# ML estimates for known or invented materials (not simulated directly)

With ML-r²SCAN, we obtain for non-crystalline B11.6Hf9.7Sn9.7In5.1O63.9 (remark: a learned potential made the glass) a static dielectric constant of 12.6.
Calculations on non-crystalline B26Ti11.7O62.3 with ML-r²SCAN (remark: a learned potential made the glass) yield a static dielectric constant of 7.8.